# Output of a DFT surrogate for known or invented materials (not simulated directly)

| Formula | Symmetry | System | Functional | Remark | Result |
|---|---|---|---|---|---|
| amorphous Al57Mg30Y13 oxynitride with 23% N | - | - | ML-r2SCAN+rVV10 | a learned potential made the glass | Young's modulus of elasticity 142 GPa |
| Rb3In7TeO10F10 | P-1, #2 | at 300 K | ML-r2SCAN | - | lattice thermal conductivity without isotope scattering 1.58 W m-1 K-1 |
| Sr4SiN4 | P21/c, #14 | N-site P | ML-r2SCAN with HSE06 band edges | further charges may be stable | ε(+/0) − E_v 0.54 eV |
| AlGaN2 (100) [Pmc21] [wurtzite (11-20)]/CaSnO3 (0001) [R-3] | - | - | ML-r2SCAN+rVV10 with HSE06 band edges | - | E_v(AlGaN2) - E_v(CaSnO3) 2.45 eV |
| CuSeI | P21/c | - | ML-r2SCAN+rVV10 | - | m_e* 0.74 mₑ |
| Co2Ni | Cmcm | (011) surface | ML-r2SCAN | - | surface energy σ 2.58 J/m^2 |
| glassy Se63Te27As10 | - | - | ML-r2SCAN+D3 | a learned potential made the glass | predicted band gap excluding tail states 1.24 eV |
| glassy SiO2-HfO2-Nb2O5-Ga2O3 (molar ratio 62.4:30.1:5.4:2.2) | - | - | ML-r2SCAN+rVV10 | a learned potential made the glass | Young's modulus of elasticity 74 GPa |
| Al2BiSb | I-42d, #122 | - | ML-r2SCAN | - | formation energy from the elements -0.13 eV atom⁻¹ |
| MgAlF6 | R3, #146 | at 300 K | ML-r2SCAN+U | - | lattice thermal conductivity without isotope scattering 6.3 W m-1 K-1 |
| Cu3Ge (001) [Pmmn]/SrAgP (10-10) [P63/mmc] contact | - | - | ML-r2SCAN+rVV10 with HSE06 band edges | this method failed a lab check | Schottky barrier height for electrons 1.05 eV |
| Ru32C31 | P-42m | - | ML-HSE06 | - | formation energy from the elements 0.17 eV atom⁻¹ |